Surrogate-model predictions

Compound, Functional, Remark, Interfacial work of separation [J m⁻²]
Lu2Ti2O7(100) grown on Sr4As2O(001), ML-predicted r2SCAN+rVV10, -, 0.93
NbIr3(110) grown on Ni5Ge3(110), ML-predicted r2SCAN+rVV10, -, 4.32
Pnnm InS(101) on I4/m Ba2CaWO6(101), ML-predicted r2SCAN+rVV10, -, 1.2
LaYO3(001) grown on RbCaF3(110), ML-predicted r2SCAN+rVV10, -, 1.72
Cu(100) grown on GeSe(100), ML-predicted r2SCAN+rVV10, this method failed a lab check: work of separation, 1.27
P-6m2 WC(10-10) on I41/a BaMoO4(001), ML-predicted r2SCAN+rVV10, this method failed a lab check: work of separation, 0.49
P63/mmc Lu(0001) on P63/mmc Dy(0001), ML-predicted r2SCAN+rVV10, -, 2.42
Sc3InN(110) grown on NbB2(10-11), ML-predicted r2SCAN+rVV10, -, 2.6
ZrSi2(010) grown on Ti3InN(100), ML-predicted r2SCAN+rVV10, -, 3.92
CuCl(100) grown on Ag2O(100), ML-predicted r2SCAN+rVV10, -, 1.28
Ti(0001)/rock salt-type SrO(001) stack, ML-predicted r2SCAN+rVV10, this method failed a lab check: a work of adhesion's change between two substrates, 1.54
Ta2N(10-10) grown on NaHF2(11-20), ML-predicted r2SCAN+rVV10, this method failed a lab check: work of separation, 1.07
Co2FeAl(110) grown on AuZn(110), ML-predicted r2SCAN+rVV10, -, 3.08
Ti2GaN(0001) grown on cubic NbN(100), ML-predicted r2SCAN+rVV10, -, 3.63
Ti3Al(10-10) grown on TiGa3(101), ML-predicted r2SCAN+rVV10, -, 3.78
Zr3Te(100) grown on Ti(10-11), ML-predicted r2SCAN+rVV10, -, 3.36